crystal  symmetry  case  functional  remark  result
Ca2PtCu  Amm2  (001) surface  ML-RPBE  -  RPBE ΔE<sub>ads</sub>(*N) 0.5 eV
YScCu<sub>4</sub> intermetallic  P6/mmm  (11-20) surface  ML-r2SCAN  -  work function φ 3.8 eV
ordered Rb<sub>3</sub>OBr<sub>0.5</sub>Cl<sub>0.5</sub>  Cmmm  migration of the O vacancy, ion charge: -2, path: the easiest  ML-r2SCAN on a learned potential's paths  -  activation barrier for hopping 1.1 eV
Ag<sub>2</sub>SiTe<sub>2</sub>Se  Cmc2<sub>1</sub>  (110) surface, from the bulk band edges  ML-HSE06  -  ionisation energy 5.5 eV
SbWSe<sub>8</sub>  P1  -  ML-r2SCAN+D4  -  rigidity modulus 9 GPa
BaCu2Te2  Pnma  (201) surface  ML-r2SCAN+rVV10  -  ionisation energy 4.0 eV
Ti  P6<sub>3</sub>/mmc  Pt as a dilute alloying solute  ML-r2SCAN  -  solution energy E<sub>sol</sub> (elemental solute reference) -1.8 eV
yttrium palladium antimonide YPd<sub>5</sub>Sb  R-3  -  ML-r2SCAN  -  ΔH<sub>f</sub> -0.7 eV per atom
Ca<sub>2</sub>Sn intermetallic  Fm-3m  (111) surface  ML-r2SCAN  -  surface formation energy 0.5 J m-2
Ca<sub>2</sub>Mg<sub>3</sub>Fe<sub>2</sub>Sn<sub>2</sub>Pd<sub>2</sub>  Cm  -  ML-r2SCAN  -  ΔH<sub>f</sub> -0.4 eV per atom
ZnSnSb<sub>2</sub>(110) (I-42d) deposited on Cu(100) (Fm-3m), lattice match 2  -  -  ML-r2SCAN+rVV10  this method failed a lab check  separation work 1.8 J m-2
LiMgP  F-43m  -  ML-r2SCAN  -  predicted energy band gap 2.0 eV